ML-r²SCAN gives Y2InSi2 in P4/mbm an unscreened intraband plasma energy of 3.60 eV.

ML-r2SCAN+rVV10 gives Ca2SnSe3 in P-3m1 (at a temperature of 300 K) a lattice heat conductivity of 1.96 W/m·K.

ML-r2SCAN+rVV10 shifted to the HSE06 gap gives C9H3Ga2FO6 in C2/c a static electronic birefringence of 0.29.

ML-r2SCAN shifted to the HSE06 gap gives Ag3Bi3TiS8 in R-3m an estimated absorption onset relative to the band gap of 0.181 eV.

ML-r2SCAN+rVV10 gives Os(0001) on GaN(10−10) (wurtzite structure) (remark: this method failed a lab check) a contact angle (CA) of 109 degrees.

ML-r²SCAN gives Y4Ga5Ge4Ir2 in I-4m2 an Im ε_inter at ħω = 1.5 eV of 25.1.

ML-r²SCAN predicts that FeZrMoAu in P4mm has a bulk modulus (K) of 163 GPa.

ML-r²SCAN predicts that LaAg2Zn9 in P4/mmm has a second-order elastic constant C11 of 129 GPa.